# Predictions of a model fitted to DFT (not first-principles results)

ML-r2SCAN with HSE06 band edges run on YAu on top of Si(100), with interfacial Te (remark: this method failed a lab check) finished: n-SBH = 0.16 eV
ML-r2SCAN with HSE06 band edges run on LaNi3 on O-terminated diamond(001) (remark: this method failed a lab check) finished: n-SBH = 3.81 eV
ML-r2SCAN with HSE06 band edges run on LaRh2 on top of β-Ga2O3(-201) (remark: this method failed a lab check) finished: n-SBH = -0.05 eV
ML-r2SCAN with HSE06 band edges run on Zr2Si on α-Ga2O3(11-20) (remark: this method failed a lab check) finished: n-SBH = 0.26 eV
ML-r2SCAN with HSE06 band edges run on ZrAl3 on top of CdSe(10-10) (remark: this method failed a lab check) finished: n-SBH = -0.24 eV
ML-r2SCAN with HSE06 band edges run on TaV2 on Si(001), with segregated Al (remark: this method failed a lab check) finished: n-SBH = 0.47 eV
ML-r2SCAN with HSE06 band edges run on HfRu on top of SiGe(110) (remark: this method failed a lab check) finished: n-SBH = 0.57 eV
ML-r2SCAN with HSE06 band edges run on Ti2Pd on top of AlGaN2(000-1) (remark: this method failed a lab check) finished: n-SBH = 1.25 eV
ML-r2SCAN with HSE06 band edges run on Bi on top of AlN(10-10) (remark: this method failed a lab check) finished: n-SBH = 2.77 eV
ML-r2SCAN with HSE06 band edges run on Nb2Se3 on top of Si(100), with interfacial Y (remark: this method failed a lab check) finished: n-SBH = 0.32 eV
ML-r2SCAN with HSE06 band edges run on Ru2B3 on top of AlP(001) (remark: this method failed a lab check) finished: n-SBH = 0.68 eV
ML-r2SCAN with HSE06 band edges run on MgCu2 on top of AlN(000-1) (remark: this method failed a lab check) finished: n-SBH = 2.35 eV
ML-r2SCAN with HSE06 band edges run on TaC on top of 6H-SiC(000-1) (remark: this method failed a lab check) finished: n-SBH = 0.08 eV
ML-r2SCAN with HSE06 band edges run on NbPt2 on top of AlGaSb2(001) (remark: this method failed a lab check) finished: n-SBH = 0.54 eV
ML-r2SCAN with HSE06 band edges run on NbAl3 on O-terminated diamond(111) (remark: this method failed a lab check) finished: n-SBH = 3.05 eV
ML-r2SCAN with HSE06 band edges run on YIr on AlGaSb2(001) (remark: this method failed a lab check) finished: n-SBH = 0.24 eV